Neural-network predictions.

Task: estimate the ML-r²SCAN+rVV10 with HSE06 band edges result for P21/m HfS3(001) on Pnma SrH2(100).
Answer: conduction offset (film less substrate) -2.98 eV